{"compound": "Rb2InI3F2", "space_group": "C2/m", "method": "ML-r2SCAN+rVV10 shifted to the HSE06 gap", "direct absorption onset at α = 10 μm⁻¹ [eV]": 4.1}
{"compound": "CsScSe2O6", "space_group": "Pbcm", "method": "ML-r2SCAN shifted to the HSE06 gap with spin–orbit coupling", "direct absorption onset at α = 10 μm⁻¹ [eV]": 5.7}